Machine-learning estimates, not calculations

{"compound": "monoclinic zirconium dioxide", "space_group": "P2_1/c, No. 14", "system": "Na_i–Va_O center", "method": "ML-predicted HSE06", "binding energy of the complex (Va_O^{2+} + Na_i^{+} → (Va_O-Na_i)^{3+}, isolated defects minus complex) [eV]": -0.09}
{"compound": "alpha-quartz silica", "space_group": "P3_221, No. 154", "system": "Y_Si–Hf_Si center", "method": "ML-HSE06", "binding energy of the complex (n-type limit, E_F = E_c, isolated defects minus complex) [eV]": -0.08}